Properties predicted by machine learning (not first-principles results):

At the ML-r2SCAN+rVV10 level, amorphous In56Ga31Si13 oxide (remark: a learned potential made the glass) shows an E<sub>form</sub> of -2.0 eV atom⁻¹.
According to ML-r2SCAN+rVV10, amorphous W<sub>14.3</sub>Ti<sub>8.6</sub>Bi<sub>6.8</sub>O<sub>70.3</sub> (remark: a learned potential made the glass) has an E<sub>form</sub> of -2.4 eV atom⁻¹.
According to ML-r2SCAN+rVV10, amorphous tantalum-phosphorus-tellurium-sulfur (18 at.% Ta, 17 at.% P, 51 at.% Te and 14 at.% S) (remark: a learned potential made the glass) has an E<sub>form</sub> of -0.2 eV atom⁻¹.
At the ML-r2SCAN+rVV10 level, amorphous germanium-arsenic-tellurium-selenium (11 at.% Ge, 30 at.% As, 34 at.% Te and 25 at.% Se) (remark: a learned potential made the glass) shows an E<sub>form</sub> of 0.0 eV atom⁻¹.